formula  theory  remark  barrier height Φ_Bn [eV]
ML MoSi2N4 on a Re(0001) electrode  ML-r2SCAN+rVV10 with HSE06 band edges  this method failed a lab check  0.29
monolayer MoSSe (Se side down) on Pb(110)  ML-r2SCAN+rVV10 with HSE06 band edges  this method failed a lab check  0.55
monolayer α-In2Se3 (octahedral In down) on Sn(101)  ML-r2SCAN+rVV10 with HSE06 band edges  this method failed a lab check  -0.46
ML WSSe (Se side down) on an Os(10-10) electrode  ML-r2SCAN+rVV10 with HSE06 band edges  this method failed a lab check  1.01
ML PdS2 on a CoSi2(110) electrode  ML-r2SCAN+rVV10 with HSE06 band edges  this method failed a lab check  0.82
ML ZrNCl on a TaN(110) electrode  ML-r2SCAN+rVV10 with HSE06 band edges  this method failed a lab check  -0.21
ML ZrS2 on a ZrSiTe electrode  ML-r2SCAN+rVV10 with HSE06 band edges  this method failed a lab check  0.29
ML SnS2 on an In(001) electrode  ML-r2SCAN+rVV10 with HSE06 band edges  this method failed a lab check  0.20
monolayer TiS3 on Fe(110)  ML-r2SCAN+rVV10 with HSE06 band edges  this method failed a lab check  0.06
ML ZrS2 on a TiS2 electrode  ML-r2SCAN+rVV10 with HSE06 band edges  this method failed a lab check  0.86
ML α-In2Se3 (tetrahedral In down) on a 1T-TaS2 electrode  ML-r2SCAN+rVV10 with HSE06 band edges  this method failed a lab check  1.10
ML WSi2N4 on a Ca2N electrode  ML-r2SCAN+rVV10 with HSE06 band edges  this method failed a lab check  0.20